Estimated by a model fitted to DFT

According to surrogate r2SCAN+rVV10, cubic V3Si(100) deposited on face-centered cubic Ag(111) has a W_sep of 2.48 J m⁻².